Calculated results with some random noise added

approximate HSE06 run on wurtzite GaN, substitutional Al on the Ga site in the first coordination shell of Mn at a site normally held by Ga finished: binding energy of the 0 complex = -0.25 eV
approximate HSE06 run on HfO2 (Pca21), V_O defect with H at an interstitial site as its nearest neighbour finished: binding energy with the Fermi level at the conduction band's bottom = 0.58 eV